Surrogate-model predictions

ML-estimated HSE06 run on bixbyite Y2O3, nearest-neighbor pair of a Cu atom at an interstitial site and Cu at an Y site (remark: shallow levels aren't counted) finished: 0/-1 level relative to the VBM = 2.93 eV
estimated HSE06 run on bulk 2H-MoS2, Ta substituting for Mo paired with an extra, interstitial Ni atom finished: binding energy of the neutral pair = 1.3 eV
ML-predicted HSE06 run on α-quartz SiO2, single B atom replacing Si next to Ca on the Si sublattice finished: binding energy, neutral complex from neutral partners = 2.48 eV
ML-predicted HSE06 run on wurtzite BeO in P63mc, In on Be's site next to Sc on Be's site finished: binding energy (positive if they attract) (Fermi level at the valence band's top) = -0.71 eV